Machine-learning estimates, not calculations

ML-HSE06 run on Si2N2O [Cmc21], B on Si's site next to Mg on Si's site finished: binding energy of the complex for neutral pair from neutral constituents (isolated defects minus complex) = 1.44 eV
estimated HSE06 run on baddeleyite-type HfO₂, substitutional Te impurity at the O site complexed with a native O interstitial finished: binding energy of the complex for Te_O⁴⁺ + Oᵢ⁰ ⇌ (Te_O–Oᵢ)⁴⁺ (isolated defects minus complex) = 3.34 eV
estimated HSE06 run on 4H-CSi, substitutional Al impurity at the Si site complexed with a substitutional Bi impurity at the Si site finished: binding energy of the complex for Al_Si⁻ + Bi_Si⁺ ⇌ (Al_Si–Bi_Si)⁰ (isolated defects minus complex) = 0.49 eV
ML-predicted HSE06 run on wurtzite BeO, substitutional Ga impurity at the O site complexed with a Cu interstitial finished: binding energy of the complex for Ga_O⁺ + Cuᵢ⁺ ⇌ (Ga_O–Cuᵢ)²⁺ (isolated defects minus complex) = 0.96 eV
ML-predicted HSE06 run on hexagonal BN, substitutional Zr impurity at the B site complexed with a Li interstitial finished: binding energy of the complex for neutral pair from neutral constituents (isolated defects minus complex) = 3.15 eV
estimated HSE06 run on theta-Al₂O₃, substitutional C impurity at the Al site complexed with a substitutional F impurity at the O site finished: binding energy of the complex for neutral pair from neutral constituents (isolated defects minus complex) = 3.32 eV
estimated HSE06 run on zinc-blende CdTe [F-43m], Be on Cd's site next to Br on Te's site finished: binding energy of the complex for neutral pair from neutral constituents (isolated defects minus complex) = 0.01 eV
ML-estimated HSE06 run on wurtzite AlN [P6₃mc], substitutional Fe impurity at the Al site complexed with a substitutional In impurity at the Al site finished: binding energy of the complex for E_F at the VBM (isolated defects minus complex) = 0.04 eV
ML-HSE06 run on zinc-blende InP [F-43m], Nb on In's site next to P on In's site finished: binding energy of the complex for Nb_In⁰ + P_In⁺ ⇌ (Nb_In–P_In)⁺ (isolated defects minus complex) = 0.47 eV
estimated HSE06 run on zinc blende GeSi, substitutional C impurity at the Si site complexed with a substitutional Zn impurity at the Si site, an ordered alloy finished: binding energy of the complex for E_F at the CBM (isolated defects minus complex) = 0.14 eV
ML-HSE06 run on α-CaF₂, substitutional Na impurity at the Ca site complexed with a N interstitial finished: binding energy of the complex for E_F at midgap (isolated defects minus complex) = -0.05 eV
surrogate HSE06 run on alpha-quartz O₂Si, substitutional Re impurity at the Si site complexed with a vacant O site finished: binding energy of the complex for Re_Si⁰ + Vac_O⁰ ⇌ (Re_Si–Vac_O)⁰ (isolated defects minus complex) = 1.27 eV
ML-HSE06 run on diamond (C), substitutional As complexed with a Na interstitial finished: binding energy of the complex for neutral pair from neutral constituents (isolated defects minus complex) = 1.62 eV
ML-estimated HSE06 run on hafnium zirconium oxide HfZrO₄ [Pc], substitutional Sc impurity at the Zr site complexed with a substitutional Y impurity at the Hf site, an ordered alloy finished: binding energy of the complex for Sc_Zr⁻ + Y_Hf⁻ ⇌ (Sc_Zr–Y_Hf)²⁻ (isolated defects minus complex) = -0.14 eV
ML-predicted HSE06 run on rhombohedral AlLaO₃ [R3̄c], substitutional P impurity at the O site complexed with a vacant La site finished: binding energy of the complex for E_F at the CBM (isolated defects minus complex) = 0 eV
surrogate HSE06 run on wurtzite GaN [P63mc], Fe on Ga's site next to Y on Ga's site finished: binding energy of the complex for Fe_Ga⁰ + Y_Ga⁰ ⇌ (Fe_Ga–Y_Ga)⁰ (isolated defects minus complex) = 0.07 eV